# Predictions of a model fitted to DFT for materials that may not exist

BeMg15Si16As32 (space group Pmm2) was studied in ML-r2SCAN meta-GGA, where its predicted band-gap energy equals 1.03 eV.